According to ML-DFT (r2SCAN), Zr₄₂W₁₈Ta₁₉Nb₂₁ metallic glass (remark: a learned potential made the glass; the modulus is about 15% above a fully relaxed glass's) has a Young's modulus E of 90 GPa.
According to ML-DFT (r2SCAN), amorphous Fe68B13Si12Zr7 (remark: a learned potential made the glass; the modulus is about 15% above a fully relaxed glass's) has a Young's modulus E of 156 GPa.